Learned estimates of DFT results for known or invented materials

LiInSeS [F-43m] by ML-r2SCAN+rVV10 => electron effective mass 0.3 m_e
double perovskite Ca3WO6(010)/hexagonal InGaO3(0001) by ML-r2SCAN+rVV10 (remark: this method failed a lab check) => work of separation 2.1 J/m²